At the ML model of a learned potential level, amorphous As13Ge25O57Se5 shows a ρ of 3.51 g/cm3. At the ML-r2SCAN+rVV10 with HSE06 band edges level, the ZrSiSe–ML BiOI interface (remark: this method failed a lab check) shows a Schottky barrier height for electrons of 0.11 eV. At the ML-r²SCAN level, the (011) surface of Sn2Ta5N8 [P2/c] shows a workfunction of 4.15 eV. According to ML-r2SCAN+rVV10, a bilayer of Ta2PtS7 (remark: this method failed a lab check) has an interfacial work of separation of 0.319 J/m^2. According to ML-r2SCAN+rVV10, Hg3 Mg2 Te5 [#121] has a predicted band gap of 0.62 eV. According to ML-r²SCAN, Ge2 Os2 Th1 [#139] has an E_form of -0.46 eV atom⁻¹. According to ML-r2SCAN+rVV10, amorphous La0.47Mg0.44Bi0.09O1.28 (remark: a learned potential made the glass) has an energy of formation ΔEf of -3.09 eV atom⁻¹. At the ML-r2SCAN+rVV10 with HSE06 band edges level, the NiAl (110)–ML Bi2Se3 interface (remark: this method failed a lab check) shows a Schottky barrier height for electrons of -0.71 eV. According to ML-r²SCAN, Li1 S2 Y1 [#19] has an E_form of -2.08 eV atom⁻¹. According to ML-r2SCAN+rVV10 with HSE06 band edges, cubic YNiBi (100) with a cubic Ir (100) overlayer (remark: this method failed a lab check) has a Schottky barrier height for electrons of 0.31 eV. According to ML-HSE, tantalum incorporated on the bismuth sublattice (Ta_Bi) in Bi4 O11 V2 [#2] (remark: further charges may be stable) has a charge-state transition level (+1/0) referenced to the VBM of 2.88 eV. At the ML-r²SCAN level, As1 Ga7 O28 Si7 Tc1 [#156] shows a rigidity modulus of 65 GPa. At the ML-r2SCAN+rVV10 with HSE06 band edges level, orthorhombic Li2PdO2 (001) on hexagonal WS2 (0001) shows a valence band offset ΔEv (positive if lower in WS2) of -0.17 eV. At the ML-r²SCAN level, the interface between CuSe2 and AlAs (001) shows an areal energy density of the interface of 0.07 J/m^2. At the ML-r2SCAN+rVV10 level, amorphous Si59Te41 (remark: a learned potential made the glass) shows an energy of formation ΔEf of 0.10 eV atom⁻¹. At the ML-r2SCAN+rVV10 level, Ga3 La1 O6 [#33] shows a conduction-band effective mass of 0.37 m0.